| compound | space group | case | functional | remark | result |
|---|---|---|---|---|---|
| orthorhombic PtSi (101)/cubic CoCr2O4 (110) stack | - | - | ML-r²SCAN+rVV10 | this method failed a lab check | work of separation 1.77 J/m2 |
| SbN | R-3m | at 300 K | ML-r²SCAN+rVV10 | - | isotope-pure lattice thermal conductivity (LTC) 15.5 W/m-K |
| CsFO5Ta2 (001) | P4_12_12 | - | ML-DFT (r2SCAN) | - | ionization potential (IP) 6.00 eV |
| S6SnTe2 | C2/m | - | ML-r²SCAN and r²SCAN+rVV10 | - | low-frequency dielectric constant 56.1 |
| amorphous La72Nb28 oxide | - | - | ML-r²SCAN with HSE06's shift | a learned potential made the glass; this method failed a lab check | estimated E_g (Tauc) 4.69 eV |
| junction between Ba0.5Sr0.5Zr0.75Ti0.25O3 and PbSn0.5Zr0.5O3, (001) orientation, at the in-plane lattice constant of BaTiO3 | - | - | an ML model of a dielectric-dependent hybrid + spin-orbit coupling | this method failed a lab check | VBO (Ba0.5Sr0.5Zr0.75Ti0.25O3 − PbZr0.5Sn0.5O3) -0.89 eV |
| amorphous Sb13As14Se73 | - | - | ML-DFT (r2SCAN) | a learned potential made the glass | low-frequency dielectric constant 14.6 |
| crystalline Zr3Mg/a-Al2O3, interfacial oxygen 7 nm⁻² | - | - | ML-DFT (r2SCAN) | a learned potential made the glass; this method failed a lab check | effective gate work function φ_m,eff 3.35 eV |
| Pb5Pt6 (11-2) | C2/c | - | ML-DFT (r2SCAN) | - | surface energy 0.75 J/m2 |
| TaS2/MoSi2N4 monolayer | - | - | ML-r²SCAN+rVV10 with HSE06 band edges | this method failed a lab check | electron Schottky barrier 1.99 eV |
| AcPd5Si3 | Cmcm | - | ML-DFT (r2SCAN) | - | incompressibility 141 GPa |
| a-Hf0.79La0.21OxNy (N/(N+O) = 0.13) | - | - | ML-r²SCAN with HSE06's shift | a learned potential made the glass; this method failed a lab check | estimated E_g (Tauc) 4.16 eV |